Surrogate-model predictions

{"compound": "monoclinic ZrO2", "space_group": "P21/c", "system": "Si on Zr's site next to Te on O's site", "method": "ML-predicted HSE06", "remark": "shallow levels aren't counted", "(2+/0) defect level above the top of the valence band [eV]": 2.03}
{"compound": "alpha-quartz GeO₂", "space_group": "#152", "system": "O-site F neighboring Ge-site La", "method": "ML-predicted HSE06", "remark": "shallow levels aren't counted", "(2+/1+) defect level above the top of the valence band [eV]": 0.67}
{"compound": "ZrSiO₄", "space_group": "#141", "system": "Si-site Al neighboring a Cu interstitial defect", "method": "ML-predicted HSE06", "binding energy of the complex (neutral pair from neutral constituents, energy cost of separating the pair) [eV]": 5.81}
{"compound": "Ni", "system": "diffusion of the Cl_{Ni}-V_{Ni} complex", "method": "ML-r²SCAN", "migration barrier [eV]": 1.14}
{"compound": "CuAu-type InGaAs₂", "system": "In-site Ge neighboring Ga-site P, an ordered alloy", "method": "ML-HSE06", "remark": "shallow levels aren't counted", "(3+/2+) defect level above the top of the valence band [eV]": 0.2}
{"compound": "rhombohedral LaAlO3", "space_group": "R-3c", "system": "Ba on La's site next to Re on La's site", "method": "surrogate HSE06", "binding energy of the complex (Fermi energy at mid-gap, energy cost of separating the pair) [eV]": 0.27}
{"compound": "GaN", "system": "Ga-site Hf neighboring Ga-site Li", "method": "ML-HSE06", "binding energy of the complex (neutral pair from neutral constituents, energy cost of separating the pair) [eV]": 3.36}
{"compound": "Sc₂O₃", "space_group": "#206", "system": "Br diffusing interstitially, bixbyite, charge state +1", "method": "ML-predicted r²SCAN", "migration barrier [eV]": 1.54}
{"compound": "o-HfO₂", "space_group": "#29", "system": "Hf-site P neighboring Hf-site Sr", "method": "ML-HSE06", "binding energy of the complex ((P_{Hf}–Sr_{Hf})¹⁻ formed from P_{Hf}¹⁺ + Sr_{Hf}²⁻, energy cost of separating the pair) [eV]": 1.1}
{"compound": "AlAs", "system": "As-site F neighboring As-site N", "method": "surrogate HSE06", "binding energy of the complex (neutral pair from neutral constituents, energy cost of separating the pair) [eV]": 0.42}
{"compound": "4H-SiC", "space_group": "#186", "system": "Si-on-C antisite defect neighboring C-site Sn", "method": "ML-estimated HSE06", "binding energy of the complex ((Si_{C}–Sn_{C})²⁺ formed from Si_{C}¹⁺ + Sn_{C}¹⁺, energy cost of separating the pair) [eV]": 0.88}
{"compound": "rutile TiO₂", "space_group": "#136", "system": "Ti-site Mg neighboring a Co interstitial defect", "method": "ML-estimated HSE06", "remark": "shallow levels aren't counted", "(3+/1+) defect level above the top of the valence band [eV]": 0.36}
{"compound": "quartz (SiO₂)", "space_group": "#154", "system": "Si-site Ba neighboring a H interstitial defect", "method": "ML-estimated HSE06", "remark": "shallow levels aren't counted", "(1+/0) defect level above the top of the valence band [eV]": 1.67}
{"compound": "HfZrO4", "space_group": "Pc", "system": "Li on Hf's site next to Sc on Hf's site, an ordered alloy", "method": "estimated HSE06", "binding energy of the complex ((Li_{Hf}–Sc_{Hf})¹⁺ formed from Li_{Hf}¹⁺ + Sc_{Hf}⁰, energy cost of separating the pair) [eV]": 1.04}
{"compound": "ZnO", "system": "O-site Se neighboring Zn-site Si", "method": "surrogate HSE06", "binding energy of the complex ((Se_{O}–Si_{Zn})²⁺ formed from Se_{O}⁰ + Si_{Zn}²⁺, energy cost of separating the pair) [eV]": -0.31}
{"compound": "diamond cubic Si", "space_group": "Fd-3m", "system": "Pd on Si's site next to interstitial Cl", "method": "estimated HSE06", "binding energy of the complex (Fermi energy at the valence band edge, energy cost of separating the pair) [eV]": 0.57}
{"compound": "ZnTe", "system": "Te-site F neighboring Zn-site Ga", "method": "ML-estimated HSE06", "binding energy of the complex (neutral pair from neutral constituents, energy cost of separating the pair) [eV]": 1.85}
{"compound": "diamond-cubic Ge", "space_group": "Fd-3m", "system": "Sb on Ge's site next to Ta on Ge's site", "method": "ML-predicted HSE06", "binding energy of the complex ((Sb_{Ge}–Ta_{Ge})²⁺ formed from Sb_{Ge}¹⁺ + Ta_{Ge}¹⁺, energy cost of separating the pair) [eV]": -0.26}
{"compound": "AlN", "system": "Al-site La neighboring Al-site Zn", "method": "ML-predicted HSE06", "binding energy of the complex (Fermi energy at mid-gap, energy cost of separating the pair) [eV]": 0.09}
{"compound": "monoclinic Ga₂O₃", "system": "O-site N neighboring a C interstitial defect", "method": "ML-HSE06", "binding energy of the complex (neutral pair from neutral constituents, energy cost of separating the pair) [eV]": 2.13}
{"compound": "2H-WS2", "space_group": "P63/mmc", "system": "Ti on W's site next to interstitial Na", "method": "ML-HSE06", "remark": "shallow levels aren't counted", "(0/1-) defect level above the top of the valence band [eV]": 0.21}
{"compound": "SnO₂", "space_group": "#136", "system": "Ga diffusing interstitially, rutile, charge state +1", "method": "ML-estimated HSE06", "migration barrier [eV]": 0.51}
{"compound": "zinc-blende GaP", "space_group": "F-43m", "system": "vacancy of Ga next to interstitial F", "method": "ML-HSE06", "remark": "shallow levels aren't counted", "(3-/4-) defect level below the bottom of the conduction band [eV]": 0.16}
{"compound": "Al2O3", "space_group": "R-3c", "system": "C migration by the vacancy mechanism, corundum, on O's site, paired with a vacancy of O, charge +2", "method": "surrogate r²SCAN", "migration barrier [eV]": 2.4}